Output of a DFT surrogate for possibly hypothetical materials (not simulated directly)

Calculations on BaCr₂Pd₂ [I4/mmm, No. 139] with ML-r2SCAN yield a L* value of 72.5.
Calculations on V₁₂Pd₅Rh₁₅ [P2₁/c, No. 14] with ML-r2SCAN yield a L* value of 84.7.
Calculations on Sc2Pd2Cu [C2/c] with ML-r2SCAN yield a L* value of 74.9.
With ML-r2SCAN, we obtain for Pt₃Ag₅ [R3̄m, No. 166] a L* value of 83.1.
With ML-r2SCAN, we obtain for Y2Au4Ga5 [Fmmm] a L* value of 83.3.
Calculations on Zr₃SnC₂ MAX phase with ML-r2SCAN yield a L* value of 76.1.
Calculations on Zr₂Rh₅AuB₂ [P4/mbm, No. 127] with ML-r2SCAN yield a L* value of 78.0.
Calculations on W₄Al [C2/m, No. 12] with ML-r2SCAN yield a L* value of 79.1.
Calculations on Zr₃CN₂ [Immm, No. 71] with ML-r2SCAN yield a L* value of 75.6.
With ML-r2SCAN, we obtain for SrPdZnGe₂ [I4̄m2, No. 119] a L* value of 70.9.
With ML-r2SCAN, we obtain for HfFeSiTcGe₄ [P4/nmm, No. 129] a L* value of 77.6.
With ML-r2SCAN, we obtain for HfMgAu2Pd2 [P-3m1] a L* value of 72.0.
With ML-r2SCAN, we obtain for BaThCd₄ [Cmmm, No. 65] a L* value of 82.3.
Calculations on Ba₆Pt₁₇Rh₄Au₄ [I4/mmm, No. 139] with ML-r2SCAN yield a L* value of 80.5.
Calculations on Hf6NiCu [P63/m] with ML-r2SCAN yield a L* value of 80.7.
Calculations on CaPd₇Sb₂ [I4/mmm, No. 139] with ML-r2SCAN yield a L* value of 79.3.